Machine-learned estimates follow: all values approximate what the named method would give, and none is a calculation or measurement. Some random noise has been added.

Method: estimated HSE06; property: total binding energy (fully separated minus clustered, neutral charge states throughout); structure: the Ga2SeV complex in Ge; value: 3.4 eV.
The short answer is that the estimated HSE06 incremental interstitial binding energy for the complex formed when interstitial Cl joins a vacancy whose nearest neighbours include four Al in Si (Fd-3m) (remark: all defects neutral) is 5.4 eV.
Result for Ca at a site normally held by Si and interstitial Zn in adjacent positions in the SiGe, ordered as zinc blende (the real alloy is random) lattice, estimated HSE06 level, neutral-state binding energy: 2.7 eV.
According to estimated HSE06, the interstitial detachment energy (cost of moving the added interstitial far from the cluster, all species neutral) for one Hf atom in an interstitial position held at a vacancy decorated with one Sn on adjacent substitutional sites in Ge (Fd-3m) equals 2.5 eV.
When Si (Fd-3m) with Nb occupying one Si site sitting right next to one Ru atom in place of a host Si atom is treated with estimated HSE06, the pair binding energy (energy of the isolated neutral defects minus that of the neutral pair) is 2.2 eV.
For the dopant-decorated vacancy In2BiV in silicon (remark: all defects neutral), the total cluster binding energy expected from estimated HSE06 is 5.2 eV.
At the estimated HSE06 level, the binding energy for the first-neighbour pair formed by Ba on the Ge sublattice and the Nb_Si substitutional defect in SiGe, ordered as zinc blende (the real alloy is random) (remark: all defects neutral) is about 3.6 eV.
Method: estimated HSE06; property: interstitial trapping energy; structure: one Zn atom in an interstitial position trapped by the vacancy-centred Ge4V cluster in silicon (remark: all defects neutral); value: 5.0 eV.
Note that the estimated HSE06 interstitial trapping energy (energy before capture minus energy after, neutral charge states throughout) for one Ta atom in an interstitial position attached to a vacancy decorated with two Ge on adjacent substitutional sites in Si is about 3.19 eV.
Question: For a vacant site bordered by one Te and two Al in substitutional positions in germanium (remark: all defects neutral), what is the total vacancy-dopant binding energy in estimated HSE06? Answer: 4.1 eV.
For a defect pair in SiGe, ordered as zinc blende (the real alloy is random) with Zn occupying one Si site next to Sr on the Si sublattice, estimated HSE06 gives the pair binding energy (neutral charge states, negative if unbound) as 0.6 eV.
Result for substitutional Y on the Ge site paired with a single Si vacancy at nearest-neighbour distance in SiGe, estimated HSE06 level, binding energy (separated minus paired, all defects neutral): 3.2 eV.
Based on estimated HSE06, the association energy (energy released on pairing, with all species neutral) for a defect pair in SiGe with Na occupying one Si site next to Ni substituting for Ge is estimated at 1.57 eV.
For a complex of an interstitial Pd atom and substitutional Zn on the Si site at nearest-neighbour separation in Si (Fd-3m), we find the estimated HSE06 binding energy (energy released when two neutral defects form a neutral pair) to be about 1.7 eV.
Property: binding energy (neutral pair relative to its separate neutral parts, positive if bound); system: a single W atom replacing Si immediately neighbouring a vacancy left by a missing Si atom in SiGe, ordered as zinc blende (the real alloy is random); estimated HSE06 value: about 2.1 eV.
Next is a single Hf interstitial as a nearest neighbour of the Br_Si substitutional defect in SiGe, ordered as zinc blende (the real alloy is random), where estimated HSE06 puts the neutral-state binding energy at about 2.25 eV.
Property: pairing energy (isolated neutral defects minus neutral pair, positive if bound); system: the nearest-neighbour configuration of Zr occupying one Si site and the Mg_Si substitutional defect in Si; estimated HSE06 value: about 1.9 eV.
The table lists the estimated HSE06 defect binding energy (pair and separate parts all uncharged, positive means bound) for the 1NN complex of substitutional Zn with Sn on the Si sublattice in silicon as 0.40 eV.
